Estimated by a model fitted to DFT

estimated r²SCAN+rVV10 gives cubic NiAl (110)/fcc Th (100) a work per unit area to separate the interface into two free surfaces of 2.7 J/m2.
estimated r²SCAN+rVV10 predicts that Al₃Sc (111) bonded to TaC (001) (remark: this method has passed no lab check, and failed one on pairs that react) has a reversible work per unit area to separate the interface into two free surfaces of 1.9 J/m2.
estimated r²SCAN+rVV10 gives cubic MgAg (110)/trigonal MgCl₂ (0001) (remark: this method failed a lab check: work of separation) a work per unit area to separate the interface into two free surfaces of 0.2 J/m2.
estimated r²SCAN+rVV10 gives cubic TiN (100)/monoclinic BaBiO₃ (010) (remark: this method failed a lab check: work of separation) a work per unit area to separate the interface into two free surfaces of 2.9 J/m2.